Rough figures, taken from calculations and perturbed at random

## 4H-carborundum, magnesium dopant on a silicon site next to a magnesium dopant on a silicon site
approximate DFT-HSE06 results
remark: Mg_Si–Mg_Si(-4) may not be converged; Mg_Si–Mg_Si can rearrange into a lower defect
trap level Et − Ev (-3/-4): 2.49 eV

## wurtzite AlN (space group P63mc), S on N's site next to a vacancy of Al
approximate DFT-HSE06 results
remark: S_N–v_Al can rearrange into a lower defect
trap level Et − Ev (+1/0): 1.17 eV

## HfSiO4 (space group I41/amd), P on Si's site next to Ti on Hf's site
approximate DFT-HSE06 results
trap level Et − Ev (+1/0): 3.61 eV

## wurtzite gallium mononitride, iron dopant on a gallium site next to a beryllium interstitial defect
approximate DFT-HSE06 results
association energy (positive if bound) for Fe(Ga)^0 + Be(i)^+2 -> (Fe(Ga)–Be(i))^+2: 0.21 eV

## B4 zinc monoxide, copper dopant on a zinc site
approximate DFT-HSE06 results
trap level Et − Ev (+1/0): 0.36 eV

## corundum aluminum(III) oxide, diffusion of oxygen-site nitrogen via oxygen vacancies, -1 charge state
approximate DFT-r2SCAN results
remark: At the highest saddle the closed shell isn't the lowest electronic state
migration barrier in all three dimensions: 4.61 eV

## diamond cubic elemental silicon (space group Fd-3m, No. 227), substitutional gallium impurity next to a nickel interstitial defect
approximate DFT-HSE06 results
association energy (positive if bound) for Ga(Si)^-1 + Ni(i)^0 + h⁺ -> (Ga(Si)–Ni(i))^0: 1.25 eV

## polar orthorhombic hafnium(IV) oxide (space group Pca2_1, No. 29), indium dopant on a hafnium site
approximate DFT-HSE06 results
remark: some electrons of In_Hf(-3) may be the host's own; the host may rearrange around In_Hf(-3)
trap level Et − Ev (-1/-3): 5.44 eV

## monoclinic gallium sesquioxide, beryllium dopant on a gallium site next to a beryllium dopant on a gallium site
approximate DFT-HSE06 results
association energy (positive if bound) for Be(Ga)^-1 + Be(Ga)^0 -> (Be(Ga)–Be(Ga))^-1: 0.33 eV

## cubic diamond (carbon), substitutional phosphorus impurity next to a carbon interstitial
approximate DFT-HSE06 results
remark: P_C–C_i(+1) is lower with its parts further apart
association energy (positive if bound) for P(C)^+1 + C(i)^0 -> (P(C)–C(i))^+1: 1.06 eV

## fluorite calcium difluoride, lanthanum dopant on a calcium site next to a missing calcium atom
approximate DFT-HSE06 results
remark: the host may rearrange around La_Ca–v_Ca(+1); the host may rearrange around v_Ca(0)
association energy (positive if bound) for La(Ca)^+1 + v(Ca)^0 -> (La(Ca)–v(Ca))^+1: 0.16 eV

## beta-trisilicon tetranitride, carbon dopant on a nitrogen site next to a hydrogen interstitial defect
approximate DFT-HSE06 results
trap level Et − Ev (+2/0): 0.11 eV

## zinc-blende SiGe (space group F-43m), As on Si's site next to P on Ge's site, an ordered alloy
approximate DFT-HSE06 results
remark: As_Si–P_Ge can rearrange into a lower defect
association energy (positive if bound) for As(Si)^+1 + P(Ge)^+1 + 2 e⁻ -> (As(Si)–P(Ge))^0: 0.77 eV

## diamond-cubic germanium, diffusion of germanium-site bismuth via germanium vacancies, -2 charge state, unpaired electrons: 1
approximate DFT-HSE06 results
remark: At the lowest form or the saddle a carrier is only weakly bound, and spreads over much of the supercell; The program warned of excitonic_instability at the lowest form or on the highest hop, so an electronic state may not be the lowest
migration barrier in all three dimensions: 1.44 eV

## quartz (silicon(IV) oxide) (space group P3_221, No. 154), hydrogen interstitial defect
approximate DFT-HSE06 results
trap level Et − Ev (+1/-1): 5.04 eV

## zinc-blende aluminium arsenide, oxygen dopant on an arsenic site next to a missing aluminum atom
approximate DFT-HSE06 results
remark: v_Al can rearrange into a lower defect
association energy (positive if bound) for O(As)^+1 + v(Al)^-2 -> (O(As)–v(Al))^-1: 2.27 eV

## bixbyite diindium trioxide (space group Ia-3, No. 206), zinc dopant on an indium site next to a fluorine interstitial defect
approximate DFT-HSE06 results
remark: Zn_In–F_i(+1) can rearrange into a lower defect; Zn_In–F_i(0) can rearrange into a lower defect; the host may rearrange around Zn_In–F_i(0); Zn_In–F_i can rearrange into a lower defect
trap level Et − Ev (+1/0): 0.4 eV

## cubic yttrium sesquioxide (space group Ia-3, No. 206), aluminum dopant on an yttrium site next to a fluorine dopant on an oxygen site
approximate DFT-HSE06 results
trap level Et − Ev (0/-1): 4.89 eV

## m-zirconium(IV) oxide, gallium dopant on a zirconium site next to a missing oxygen atom
approximate DFT-HSE06 results
association energy (positive if bound) for Ga(Zr)^-1 + v(O)^-1 -> (Ga(Zr)–v(O))^-2: 1.42 eV

## cubic gallium monoarsenide, silicon dopant on a gallium site next to a hydrogen interstitial defect
approximate DFT-HSE06 results
association energy (positive if bound) for n-type limit, EF = Ec: 1.08 eV

## zinc-blende ZnSe, indium dopant on a zinc site next to a nitrogen dopant on a selenium site
approximate DFT-HSE06 results
association energy (positive if bound) for EF = Ev + Eg/2: 0.57 eV

## bixbyite scandium sesquioxide, diffusion of scandium-site calcium via scandium vacancies, -4 charge state
approximate DFT-r2SCAN results
remark: The guest and the vacancy have formal charges of one sign, so they may repel, and be kept together only by the definition
migration barrier in all three dimensions: 2.31 eV

## 2H-WSe2 (space group P63/mmc), Re on W's site next to a vacancy of W
approximate DFT-HSE06 results
remark: the donor level of Re_W is probably too deep
association energy (positive if bound) for EF = Ev + Eg/2: 0.77 eV

## zircon (ZrSiO4), missing zirconium atom next to a hydrogen interstitial defect
approximate DFT-HSE06 results
trap level Et − Ev (-1/-3): 2.23 eV